# Neural-network predictions (not calculations)

GdZn3As3 (space group P6_3/mmc), As_Gd
functional: an ML model of the study of a defect (r²SCAN, against HSE06's band edges)
remark: further charges may be stable
defect formation energy (DFE) with E_F at the center of the band gap, under defect-favoring growth conditions: 1.53 eV

SiO2 (silica) (space group Ibam), Mg_Si
functional: an ML model of the study of a defect (r²SCAN, against HSE06's band edges)
remark: further charges may be stable
defect formation energy (DFE) with E_F at the center of the band gap, under defect-favoring growth conditions: 2.85 eV

InGa2As3 (space group Cc), V_As, defect formation energy minimized over growth conditions
functional: ML-r²SCAN+rVV10 with HSE06 band edges
remark: further charges may be stable
energy of defect formation with the Fermi level at the gap centre: 2.10 eV

Al4SiAs2Te (space group I-4), Al vacancy, in the growth that favours it most
functional: ML-r²SCAN with HSE06 band edges
remark: further charges may be stable
energy of defect formation with the Fermi level at the gap centre: 3.01 eV

γ-tricalcium phosphate, Y_Ca, defect formation energy minimized over growth conditions
functional: ML-r²SCAN with HSE06 band edges
remark: further charges may be stable
energy of defect formation with the Fermi level at the gap centre: 0.30 eV

LaScO3 (lanthanum scandate) (space group Pnma), Sb_Sc, defect formation energy minimized over growth conditions
functional: ML-r²SCAN with HSE06 band edges
remark: further charges may be stable
energy of defect formation with the Fermi level at the gap centre: 0.34 eV

Be5S3Se2 (space group I-4m2), interstitial Be, in the growth that favours it most
functional: ML-r²SCAN with HSE06 band edges
remark: further charges may be stable
energy of defect formation with the Fermi level at the gap centre: 2.99 eV

Mn3Ga4PbF20 (space group P-1), F_Pb, defect formation energy minimized over growth conditions
functional: ML-r²SCAN with HSE06 band edges
remark: further charges may be stable
energy of defect formation with the Fermi level at the gap centre: 0.03 eV

ordered KSn0.5Ge0.5S2 (space group Pmn2_1), Sn_Ge, defect formation energy minimized over growth conditions
functional: ML-r²SCAN with HSE06 band edges
remark: further charges may be stable
energy of defect formation with the Fermi level at the gap centre: 0.35 eV

Mg6Zn5Cd3Hg2S16 (space group I-42m), Dy on Mg's site, in the growth that favours it most
functional: ML-r²SCAN+rVV10 with HSE06 band edges
remark: further charges may be stable
energy of defect formation with the Fermi level at the gap centre: 0.88 eV

ordered CdTe0.75Se0.25 (space group P-43m), Sb_Te, defect formation energy minimized over growth conditions
functional: ML-r²SCAN+rVV10 with HSE06 band edges
remark: further charges may be stable
energy of defect formation with the Fermi level at the gap centre: 0.79 eV

BiNOF6 (space group P-1), F vacancy, in the growth that favours it most
functional: ML-r²SCAN with HSE06 band edges
remark: further charges may be stable
energy of defect formation with the Fermi level at the gap centre: 0.90 eV